| Crystal | Theory | Remark | Valence band offset of the first layer with respect to the second layer [eV] |
|---|---|---|---|
| In<sub>x</sub>Al<sub>1−x</sub>P (x = 0.5625)/Al<sub>0.75</sub>Ga<sub>0.25</sub>As<sub>0.375</sub>P<sub>0.625</sub> (substrate: GaAs(001)) | ML-HSE06+SOC | this method failed a lab check | -0.10 |
| Si0.90625Ge0.09375/Si0.1875Ge0.8125 on Ge(110) | ML-HSE06+SOC | this method failed a lab check | -0.39 |
| Si0.5625Ge0.4375/AlAs0.25P0.75 on GaAs(110) | ML-HSE06+SOC | this method failed a lab check | 1.03 |
| In<sub>x</sub>Ga<sub>1−x</sub>Sb (x = 0.6875)/Al<sub>x</sub>Ga<sub>1−x</sub>Sb (x = 0.1875) (substrate: In<sub>0.125</sub>Al<sub>0.875</sub>Sb(001)) | ML-HSE06+SOC | this method failed a lab check | 0.18 |
| In<sub>0.6875</sub>Ga<sub>0.3125</sub>As<sub>0.8125</sub>P<sub>0.1875</sub>/In<sub>x</sub>Al<sub>1−x</sub>As (x = 0.5) (substrate: In<sub>0.2</sub>Ga<sub>0.8</sub>As(001)) | ML-HSE06+SOC | this method failed a lab check | 0.25 |
| InP/In<sub>x</sub>Al<sub>1−x</sub>As (x = 0.4375) (substrate: GaSb(110)) | ML-HSE06+SOC | this method failed a lab check | -0.15 |
| In<sub>0.1875</sub>Ga<sub>0.8125</sub>As<sub>0.5625</sub>P<sub>0.4375</sub>/In<sub>x</sub>Al<sub>1−x</sub>P (x = 0.6875) (substrate: InP(001)) | ML-HSE06+SOC | this method failed a lab check | 0.52 |
| Zn<sub>x</sub>Cd<sub>1−x</sub>Se (x = 0.4375)/Al<sub>0.625</sub>Ga<sub>0.375</sub>As<sub>0.25</sub>Sb<sub>0.75</sub> (substrate: GaSb(110)) | ML-HSE06+SOC | this method failed a lab check | -1.16 |